To the reader: each result here is what a machine-learned model estimates the named functional would give, not a calculation or measurement. Some random noise has been added.

Within estimated HSE06, the complex binding energy (sum of the two neutral formation energies minus that of the neutral pair) for substitutional N on the Se site and an added Pd atom on top of the layer on neighbouring sites in monolayer WSe2 comes to about 2.3 eV.
The estimated HSE06 functional places the defect-pair binding energy for a defect pair in germanium with an extra Na atom between lattice sites next to an extra Ti atom between lattice sites (remark: all defects neutral) at 1.34 eV.
For the 1NN complex of interstitial H with a single Sb atom replacing Ge in germanium, the binding energy (cost of moving the two defects far apart, all species neutral) expected from estimated HSE06 is 0.5 eV.
The estimated r2SCAN number for the interface segregation energy (referenced to the dopant inside the semiconductor, negative if the best interface site attracts it) of Al on a host lattice site at an interface site in the TaSi2 (CrSi2 type)/Ge(110) stack (remark: an idealized interface) is -0.46 eV.
The estimated r2SCAN best-site segregation energy for the Zr_i defect sitting between the amorphous TaYO4 film and the Si(001) surface (remark: an idealized interface; a learned potential made the glass) is -0.73 eV.
The interstitial detachment energy (cost of moving the added interstitial far from the cluster, all species neutral) obtained with estimated HSE06 for interstitial H added to a vacancy with four Te on neighbouring lattice sites in Si is 0.4 eV.
Here the relaxed film-substrate work of separation for an interface holding 11.0 atoms of B per square nanometre between Sr(001) and BaO-ended BaZrO3(001) (cubic perovskite structure) (remark: not checked against measurements) is given by estimated r2SCAN as about 0.7 J/m2.
As for the Co_i defect held at a complex of one vacancy and one Bi on adjoining lattice sites in silicon (remark: all defects neutral), the incremental interstitial binding energy with estimated HSE06 comes out at about 3.0 eV.
Going by estimated HSE06, the defect-defect binding energy for a single Re atom replacing Ge and a single Sc atom replacing Si in adjacent positions in the SiGe (F-43m) lattice (remark: all defects neutral) should be 1.6 eV.
The estimated r2SCAN number for the segregation energy (energy change on moving the dopant from inside the semiconductor to its most stable interface site) of the Mg-on-Si substitution where amorphous La0.6Sc0.4O1.5 meets SiGe(001) (remark: an idealized interface; a learned potential made the glass) is about -1.1 eV.
We consider the Nb(110)/Ta-ended tungsten carbide-type TaN(0001) boundary decorated with H impurities at 1.3e15 cm⁻² (remark: this method has passed no lab check, and failed one on pairs that react), for which the estimated r2SCAN+rVV10 relaxed film-substrate work of separation is 3.0 J/m2.
The table lists the estimated HSE06 defect-pair binding energy for silicon containing an interstitial Ag atom and Ge on a host lattice site as nearest neighbours (remark: all defects neutral) as -0.2 eV.
We consider alpha-FeSi2 (tetragonal) on Si(001) with an extra Cu atom between lattice sites at the interface (remark: an idealized interface), for which the estimated r2SCAN interfacial segregation energy is about -1.57 eV.
The estimated HSE06 functional places the binding energy (neutral pair relative to its separate neutral parts, positive if bound) for the O_i defect paired with an interstitial F atom at nearest-neighbour distance in germanium at 1.2 eV.
Note that the estimated r2SCAN energy of segregation (dopant at the optimal interface site minus dopant in the semiconductor) for an extra Li atom between lattice sites placed at the amorphous Si0.7Ge0.3O2-on-Si(001) interface (remark: an idealized interface; a learned potential made the glass) is -2.7 eV.
Checked the estimated HSE06 capture energy (drop in energy on adding one neutral interstitial to the neutral cluster) for an extra O atom between lattice sites added to the vacancy-centred Bi2V cluster in Ge (Fd-3m) and got about 1.7 eV.
The estimated r2SCAN data give the relaxed separation energy per unit area for Bi(0001) on NiSi2(110) (fluorite structure) with an amount of N equivalent to 2.29 ML where the two meet (remark: not checked against measurements) as 0.3 J/m2.
Estimated HSE06 | the Ni interstitial and Sr occupying one Ge site on neighbouring sites in SiGe | binding energy (energy released when two neutral defects form a neutral pair) | 2.92 eV
